Estimates, from a fitted model

Columns: ML-estimated Young's modulus [gigapascals]; ML-estimated polycrystalline bulk modulus [GPa]
Er$_{0.667}$Yb$_{0.6136}$Y$_{0.0534}$Tm$_{0.667}$Si$_{2}$O$_{7}$ = 190, 150
Al$_{0.34}$Pt$_{3.66}$ intermetallic = 193, 278
Mn$_{2}$Hf$_{2}$C$_{3}$N [Fm$\bar{3}$m] = 306, 213
Nd$_{3}$Se$_{4}$ (neodymium selenide) = 83, 78
Ti$_{2}$N$_{2}$O = 241, 197
Ti$_{0.46}$Al$_{0.54}$P (titanium aluminum phosphide) = 167, 107
La$_{1.85}$Y$_{0.15}$C$_{2.566}$ (lanthanum yttrium carbide) = 103, 81
Na$_{2}$BSbH$_{6}$ = 19.9, 15.4
RuTi$_{6}$SiC$_{4}$ = 319, 190
Ti$_{2}$AlC$_{0.6}$N$_{0.4}$ = 286, 153
NdScSn intermetallic = 96, 62
Er2Sm2Bi2Ge6O21 = 125, 125
Bi$_{2}$TaHO$_{6}$ [P2$_{1}$/c] = 105, 78
Te$_{10}$Ga$_{6}$Ag$_{4}$Se$_{5}$ = 46.6, 35.2
Eu$_{3}$NaSr$_{3}$Ge$_{6}$O$_{20}$ [Ama2] = 110, 97
Fe$_{4}$HfB$_{4}$O [Fm$\bar{3}$m] = 316, 230
HfNbVTiGdC5 = 351, 210
CrPd$_{2.99}$Ir$_{0.01}$ intermetallic = 180, 168
Ba2KCoN2 = 40.2, 38.3
MnFe$_{2}$N$_{2}$ (manganese iron nitride) [I4/mmm] = 215, 158
Pb$_{2.65}$Sn$_{0.35}$O$_{4}$ (lead tin oxide) = 58, 42.7
Ta$_{0.33}$Mn$_{0.022}$Cr$_{0.198}$Al$_{0.45}$ intermetallic = 237, 170
La$_{2}$SiCo$_{9}$ = 123, 119
CrCuCo intermetallic = 208, 164